Estimated by a model fitted to DFT

Li on Ga's site next to a vacancy of Ga in alpha-GaN was studied in ML-predicted HSE06, where its energy released by the reaction Li_Ga(-1) + v_Ga(0) → Li_Ga–v_Ga(-1) equals 1.17 eV.
Within estimated HSE06, a nearest-neighbor pair of a F atom at an interstitial site and a Co interstitial in Si-I is found to have a binding energy (positive if they attract) (Fermi level at mid-gap) of 0.48 eV.
Within ML-HSE06, substitutional Zn on the La site and a single Cd atom replacing La on neighbouring sites in hexagonal La2O3 is found to have a neutral binding energy of 0.68 eV.
Within surrogate HSE06, a single As atom replacing Hf paired with substitutional Sc on the Hf site at nearest-neighbour distance in monoclinic HfO2 is found to have a neutral complex dissociation energy of 3.31 eV.
Within ML-predicted HSE06, As on P's site next to Sb on Ga's site in zinc-blende GaP is found to have an energy lowering upon pairing, As_P(0) + Sb_Ga(+2) → As_P–Sb_Ga(+2) of 0.03 eV.
The 1NN complex of substitutional Cl on the O site with the Y_Si substitutional defect in zircon-type HfSiO4 was studied in ML-predicted HSE06, where its charge-neutral pair binding energy equals 6.45 eV.
Within ML-HSE06, Ge at a site normally held by B and a single Si atom replacing B on neighbouring sites in bulk hexagonal BN is found to have a binding energy (positive if they attract) (Ge_B(-1) + Si_B(0) → Ge_B–Si_B(-1)) of 0.54 eV.
Within ML-HSE06, silver in place of one aluminum atom paired with silicon in place of one oxygen atom in α-Al2O3 (space group R-3c) is found to have a binding energy with pair and constituents neutral of 5.94 eV.
The first-neighbour pair formed by Si substituting for N and a vacancy on the N sublattice in 2H-AlN was studied in estimated HSE06, where its binding energy with the Fermi level at the valence band's top equals -2.48 eV.
Ge on Mg's site next to a vacancy of Mg in rock-salt MgO was studied in ML-HSE06, where its binding energy associated with Ge_Mg(0) + v_Mg(-2) → Ge_Mg–v_Mg(-2) equals 0.34 eV.
Be on Zr's site next to Zn on Zr's site in monoclinic ZrO2 was studied in ML-estimated HSE06, where its pair binding energy (Be_Zr(-2) + Zn_Zr(-2) → Be_Zr–Zn_Zr(-4)) equals -0.33 eV.
Within estimated HSE06, the O_i-O_i complex in zinc-blende GaAs (space group F-43m) is found to have a neutral-state association energy of 0.41 eV.
The first-neighbour pair formed by a single Si atom replacing Cd and the Zn-on-Cd substitution in zinc-blende CdTe was studied in estimated HSE06, where its binding energy (attraction positive) for Si_Cd(+2) + Zn_Cd(0) → Si_Cd–Zn_Cd(+2) equals 0.09 eV.
Within ML-predicted HSE06, Co on Si's site next to interstitial O in 4H-SiC is found to have a binding energy associated with Co_Si(-1) + O_i(0) → Co_Si–O_i(-1) of 0.94 eV.
Within ML-predicted HSE06, substitutional Na on the Ge site adjacent to the S_O substitutional defect in α-quartz GeO2 (space group P3121) is found to have an energy lowering upon pairing, Na_Ge(+1) + S_O(+2) → Na_Ge–S_O(+3) of 5.54 eV.
Within estimated HSE06, B on Be's site next to Ga on Be's site in wurtzite BeO is found to have a binding energy (positive if they attract) (Fermi level at mid-gap) of -0.62 eV.